Machine-learning estimates, not calculations

{"formula": "HfSiO4", "sg": "I41/amd", "case": "Mo on Hf's site next to a vacancy of Si", "xc": "ML-predicted HSE06", "E_b for (Mo_Hf–V_Si) (q = -3) from Mo_Hf (q = +1) + V_Si (q = -4) (energy cost of separating the pair) [eV]": 2.09}
{"formula": "theta-alumina", "case": "complex of a Hf substitutional on Al and an interstitial Ni atom (Hf_Al–Ni_i)", "xc": "ML-estimated HSE06", "E_b for (Hf_Al–Ni_i) (q = -1) from Hf_Al (q = -1) + Ni_i (q = 0) (energy cost of separating the pair) [eV]": 0.95}
{"formula": "hexagonal gallium nitride", "case": "complex of a Ge substitutional on Ga and an interstitial Be atom (Ge_Ga–Be_i)", "xc": "ML-HSE06", "E_b for p-type limit, E_F = E_v (energy cost of separating the pair) [eV]": -1.04}
{"formula": "IGZO", "sg": "P2/m", "case": "complex of a Ca substitutional on Ga and a Mg substitutional on Zn (CaGa–MgZn), an ordered alloy", "xc": "ML-estimated HSE06", "E_b for (Ca_Ga–Mg_Zn) (q = 0) from Ca_Ga (q = 0) + Mg_Zn (q = 0) (energy cost of separating the pair) [eV]": 0}
{"formula": "4H-silicon carbide", "case": "complex of a Co substitutional on C and a vanadium substitutional on C", "xc": "ML-predicted HSE06", "E_b for (Co_C–vanadium_C) (q = -1) from Co_C (q = -1) + vanadium_C (q = 0) (energy cost of separating the pair) [eV]": 0.71}
{"formula": "m-zirconia", "case": "complex of an interstitial Fe atom and an interstitial N atom (Fe_i–N_i)", "xc": "estimated HSE06", "remark": "shallow levels aren't counted", "ε(+3/+2) − E_v [eV]": 1.98}
{"formula": "wurtzite aluminum nitride", "case": "complex of an As substitutional on N and a P substitutional on N (AsN–PN)", "xc": "ML-HSE06", "E_b for E_F = E_v + E_g/2 (energy cost of separating the pair) [eV]": 0}
{"formula": "HfO2", "sg": "Pca21", "case": "P migration by the vacancy mechanism, polar orthorhombic, on O's site, paired with a vacancy of O, charge +1", "xc": "ML-r2SCAN", "migration barrier [eV]": 1.75}